Ba3CoO7Ta (#11) / ML-r2SCAN+U / density-of-states mass m$_d$* for holes: 6.2 m_0
CoY$_2$Ni (Pnma, No. 62) / ML-DFT-r2SCAN / energetic preference for ferromagnetism over the lowest-lying alternative ordering: -17 meV per magnetic atom
PtAgAuMn (Pmmm, No. 47) / ML-DFT-r2SCAN / minimum principal-axis bare plasma energy ħω_p,min: 4.71 eV
Mn4CoS3O14 (P1) / ML-DFT-HSE06 / birefringence δ: 0.032
ScZn$_2$Sn (P4/mmm, No. 123), neutral Zn vacancy, Zn-rich regime / ML-DFT-r2SCAN / total magnetic moment change ΔM: 0.00 μ_B
KAlP (C2/m, No. 12) / ML-r2SCAN with spin–orbit coupling / bandgap (r2SCAN, SOC included): 0.93 eV
Cu4Ge3S8 (P-1) / ML-r2SCAN+rVV10 / net magnetization: 0.000 μB per atom
Ba$_2$DyMoO$_6$ (P2$_1$/c, No. 14) / ML-r2SCAN+U / second-order elastic constant C$_{12}$: 117 GPa